## amorphous Te25Sb8Se67
ML-r2SCAN+D3 results
remark: a learned potential made the glass
predicted E$_g$ (without band tails): 1.09 eV